ML-r2SCAN meta-GGA gives the neutral Se vacancy in Se1 Te1 Zn2 (P3m1) (selenium chemical potential at its upper limit) an energy of formation of 3.7 eV.

ML-r2SCAN meta-GGA gives a neutral N vacancy in VTi4N6 (C2/m) (N-rich) an energy of formation of 2.1 eV.

ML-r2SCAN meta-GGA gives the neutral Pd vacancy in Hf7 Ho16 Pd8 Pt1 Sc1 (C2/m) (palladium chemical potential at its upper limit) an energy of formation of 2.5 eV.

ML-r2SCAN meta-GGA predicts that the neutral Ca vacancy in Ba1 Ca1 Sn2 (P21/m) (calcium chemical potential at its upper limit) has an energy of formation of 2.1 eV.

ML-r2SCAN meta-GGA predicts that the neutral Ge vacancy in Ge2 Sc1 Y1 (Pmc21) (germanium chemical potential at its upper limit) has an energy of formation of 2.0 eV.

ML-r2SCAN meta-GGA predicts that the neutral N vacancy in N24 Si17 V1 (Pm) (nitrogen chemical potential at its upper limit) has an energy of formation of 3.5 eV.

ML-r2SCAN meta-GGA predicts that the neutral Ga vacancy in Ca3 Ga2 O12 Sn3 (Ia-3d) (gallium chemical potential at its upper limit) has an energy of formation of 10.0 eV.

ML-r2SCAN meta-GGA predicts that the neutral Se vacancy in Ge3 Ir2 Se3 (R-3) (selenium chemical potential at its upper limit) has an energy of formation of 3.7 eV.